ML estimates for known or invented materials (not calculations)

ML-r2SCAN meta-GGA run on Cu2ScSeS4 [I-42m, No. 121] finished: bulk modulus K = 69 GPa
ML-r2SCAN meta-GGA run on CaMnOSe [Cmc21] finished: bulk modulus K = 60 GPa
ML-r2SCAN meta-GGA run on ZnAl [Cmcm, No. 63] finished: bulk modulus K = 85 GPa
ML-r2SCAN meta-GGA run on NaH4C2PO6 [P2_1, No. 4] finished: bulk modulus K = 24.1 GPa
ML-r2SCAN meta-GGA run on ZrSn2O6 [P-31m, No. 162] finished: bulk modulus K = 202 GPa
ML-r2SCAN meta-GGA run on Mn2VFeNi2Ag2 [I222, No. 23] finished: bulk modulus K = 128 GPa
ML-r2SCAN meta-GGA run on SrCaCo [C2/m, No. 12] finished: bulk modulus K = 19.5 GPa
ML-r2SCAN meta-GGA run on Sr5Ag4Zn [P4/mmm, No. 123] finished: bulk modulus K = 30.6 GPa
ML-r2SCAN meta-GGA run on BaYSc4Te8 [P2/m, No. 10] finished: bulk modulus K = 37.6 GPa
ML-r2SCAN meta-GGA run on TbPtSi [P4/nmm] finished: bulk modulus K = 134 GPa
ML-r2SCAN meta-GGA run on Ba20Al3As2S15 [P3m1] finished: bulk modulus K = 36.6 GPa
ML-r2SCAN meta-GGA run on LaGd3S6 [P2_1/m, No. 11] finished: bulk modulus K = 74 GPa
ML-r2SCAN meta-GGA run on Al5Te3Se3 [I2_12_12_1, No. 24] finished: bulk modulus K = 33.0 GPa
ML-DFT (PBEsol) run on Ti4MnO10 [P-1, No. 2] finished: bulk modulus K = 213 GPa
ML-r2SCAN meta-GGA run on Li4TaNbAg4O9 [P-1, No. 2] finished: bulk modulus K = 96 GPa
ML-r2SCAN+rVV10 run on AlAs5Ru3Au4 [Pm] finished: bulk modulus K = 141 GPa
ML-r2SCAN meta-GGA run on BaCrCoP2 [I-4m2, No. 119] finished: bulk modulus K = 68 GPa
ML-r2SCAN meta-GGA run on SnBiAsTe [R3m, No. 160] finished: bulk modulus K = 34.2 GPa
ML-r2SCAN meta-GGA run on VRhGa2 [R-3m, No. 166] finished: bulk modulus K = 151 GPa
ML-r2SCAN+rVV10 run on Cs4Th2(P2S6)3 [P-1] finished: bulk modulus K = 18.4 GPa
ML-r2SCAN meta-GGA run on LiV3Se3N [Pm-3m, No. 221] finished: bulk modulus K = 96 GPa
ML-r2SCAN meta-GGA run on NiC2Zn [I-4m2, No. 119] finished: bulk modulus K = 169 GPa
ML-r2SCAN meta-GGA run on Fe16AgTe12 [C2/m] finished: bulk modulus K = 34.1 GPa
ML-r2SCAN meta-GGA run on Mg3Cr2O9 [P2_1/m, No. 11] finished: bulk modulus K = 61 GPa